A fitted model's guesses.

ML-hybrid DFT (HSE06) predicts that Y2Te3 in No. 62 has a predicted direct band gap of 0.5 eV.

ML-hybrid DFT (HSE06) gives BaCo12O19 in P63/mmc a predicted direct band gap of 2.9 eV.

ML-r2SCAN+U predicts that W2Mn2Te5 in Cmmm has a predicted direct band gap of 0.5 eV.

ML-hybrid DFT (HSE06) gives CdNiBr4 in No. 166 a predicted direct band gap of 3.7 eV.

ML-r2SCAN+U predicts that Y2Mn2O5 in No. 12 has a predicted direct band gap of 2.4 eV.

ML-hybrid DFT (HSE06) predicts that NH4CsCd2F6 in No. 31 has a predicted direct band gap of 5.5 eV.

ML-r2SCAN+rVV10 gives C10H7NO in P-1 a predicted direct band gap of 2.5 eV.

ML-DFT (r2SCAN) predicts that LiSr3NpO6 in No. 15 has a predicted direct band gap of 1.2 eV.